Estimated by a model fitted to DFT

[ML-r2SCAN+rVV10] hexagonal GaN(101̄0) on AlAs(110): work per unit area to separate the interface into two free surfaces = 1.4 J/m^2
[ML-r2SCAN+rVV10] RhSi(110) on ZnCl₂(010) (remark: this method failed a lab check: work of separation): work per unit area to separate the interface into two free surfaces = 0.6 J/m^2
[ML-r2SCAN+rVV10] CoSn₂(110) on Au(100): work per unit area to separate the interface into two free surfaces = 2 J/m^2
[ML-r2SCAN+rVV10] BaF₂(111) on AgCuS(001): work per unit area to separate the interface into two free surfaces = 0.6 J/m^2
[ML-r2SCAN+rVV10] Sn(101) on TaO₂(110): work per unit area to separate the interface into two free surfaces = 1.1 J/m^2
[ML-r2SCAN+rVV10] CdO(100) on BiNbO₄(110): work per unit area to separate the interface into two free surfaces = 1 J/m^2
[ML-r2SCAN+rVV10] PtTe(0001) on RbYS₂(112̄0) (remark: this method failed a lab check: work of separation): work per unit area to separate the interface into two free surfaces = 0.4 J/m^2
[ML-r2SCAN+rVV10] P42/mnm RuO2(110) on F-43m GaN(100) (remark: this method failed a lab check: work of separation): work per unit area to separate the interface into two free surfaces = 4.2 J/m^2